tetragonal YAgSSe (P4/nmm, #129) was studied in ML-r²SCAN shifted to the HSE06 gap, where its ordinary refractive index at 589 nm equals 2.96.